# Output of a DFT surrogate for materials that may not exist (not simulated directly)

ML-r2SCAN meta-GGA run on Nb2AlC/c-BN (110) finished: interface energy = 2.76 J/m²
ML-r2SCAN meta-GGA run on YAg/Ge (110) finished: interface energy = -1.21 J/m²